ThBaCs₂Te₄ in P2/m, 300 K by ML-r²SCAN+rVV10 -> frequency below which heat is carried (50%) 31.0 cm-1
AlBiBaO₄ in P2₁/m, 300 K by ML-r2SCAN meta-GGA -> frequency below which heat is carried (50%) 38.7 cm-1
ZnY₆Si₂S₁₄ in P3, 300 K by ML-r2SCAN meta-GGA -> frequency below which heat is carried (50%) 40.8 cm-1
Sr₆CdTiCo₆O₁₈ in R3̄, 300 K by ML-r2SCAN meta-GGA -> frequency below which heat is carried (50%) 56.8 cm-1
Mn₃TiGe₂O₉ in P1̄, 300 K by ML-r2SCAN meta-GGA -> frequency below which heat is carried (50%) 56.0 cm-1
BiCs₄AsCl₁₂ in I4₁/amd, 300 K by ML-r²SCAN+rVV10 -> frequency below which heat is carried (50%) 21.7 cm-1
Pb2PaVO6 in P21/c, at 300 K by ML-r2SCAN meta-GGA -> frequency below which heat is carried (50%) 42.5 cm-1
In₂Ca₆SiSb₆O₂₀ in P1, 300 K by ML-r2SCAN meta-GGA -> frequency below which heat is carried (50%) 36.2 cm-1
actinium oxyfluoride in P4/nmm, 300 K by ML-r2SCAN meta-GGA -> frequency below which heat is carried (50%) 58.7 cm-1
SnRhS in C2, 300 K by ML-r2SCAN meta-GGA -> frequency below which heat is carried (50%) 51.8 cm-1
HfNBr in R-3m, at 300 K by ML-r²SCAN+rVV10 -> frequency below which heat is carried (50%) 67.7 cm-1
VNb₂O₅ in Cc, 300 K by ML-r²SCAN+U -> frequency below which heat is carried (50%) 72.4 cm-1